Estimated by a model fitted to DFT

formula & functional & remark & work of separation [J/m²] \\
\hline
P-6m2 MoP(10-10) on Pm-3m Ti3AlN(100) & ML-estimated r²SCAN+rVV10 & - & 3.2 \\
I4/mcm CoSn2(101) on R3c LiTaO3(11-20) & ML-estimated r²SCAN+rVV10 & this method failed a lab check: work of separation & 0.6 \\
V$_2$GaC (0001) grown on Ag (110) & ML-estimated r²SCAN+rVV10 & - & 3 \\
ScPt (110) grown on NdCd (111) & ML-estimated r²SCAN+rVV10 & - & 2.1 \\
Fm-3m Pb(111) on Imma BaPbO3(110) & ML-estimated r²SCAN+rVV10 & this method failed a lab check: work of separation & 1.5 \\
C2/m Ni3Sn4(001) on Fm-3m Rh2P(100) & ML-estimated r²SCAN+rVV10 & - & 3.7 \\
CoSi$_2$ (111) grown on Y$_2$C (0001) & ML-estimated r²SCAN+rVV10 & - & 3.8 \\
Mo (100) grown on AlP (110) & ML-estimated r²SCAN+rVV10 & this method failed a lab check: work of separation & 3.4 \\
SnF$_4$ (001) grown on Cu$_3$TaTe$_4$ (100) & ML-estimated r²SCAN+rVV10 & - & 0.4 \\
P63/mcm Nb5N6(0001) on Pbcn W2C(010) & ML-estimated r²SCAN+rVV10 & - & 2.7 \\
RbTbSe$_2$ (10-11) grown on SrZn$_2$As$_2$ (10-11) & ML-estimated r²SCAN+rVV10 & - & 0.5 \\
V$_2$C (010) grown on RuAl (100) & ML-estimated r²SCAN+rVV10 & - & 5.6 \\